Machine-learning estimates, not calculations

ML-predicted DFT-HSE06 predicts that the La–N complex (La_{Hf}–N_{i}) in monoclinic hafnium(IV) oxide (P21/c) has an E_b for La_{Hf}¹⁻ + N_{i}³⁻ ⇌ (La_{Hf}–N_{i})⁴⁻ (energy released on pairing) of -0.17 eV.